Machine-learning estimates, not calculations

- sphalerite zinc selenide, (La_Zn + Si_Zn) complex: surrogate HSE06 E_bind (neutral pair from neutral constituents, positive if bound) 0.41 eV
- HZO [No. 7], Ca_i migration, ordered ferroelectric, 2+ charge state: ML-estimated r²SCAN migration barrier 2.2 eV
- 3C-SiC [F-43m], F on C's site next to Re on Si's site: ML-HSE06 (remark: shallow levels aren't counted) transition level (3+/4+) above Ev 0.02 eV
- zinc telluride [No. 216], Ti_i migration, zinc-blende, 3+ charge state: surrogate r²SCAN migration barrier 1.38 eV